Estimates, from a fitted model

Table. ML-estimated Debye characteristic temperature [kelvin].
NiPSe, 363
Ba$_{0.2}$Ag$_{0.8}$NbO$_3$, 402
La3Hg2B2N3, 251
Pb1.86Bi0.14Pd, 158
YRe3B2, 379
B2MoI4, 148
SrTl$_2$P$_2$, 199
Y$_5$GaNi$_5$, 255
Mn$_3$RhSn, 333
Nd$_2$BaNiSe$_5$ (space group #71), 217
Co$_7$Nb$_3$, 446
Na$_2$ZnO$_2$ (space group #72), 423
CaGe$_2$(BO$_4$)$_2$, 563
Ca3Rh4P4 (space group I-43m), 340
AsLaPt3, 207
V$_{0.14}$Nb$_{0.86}$, 273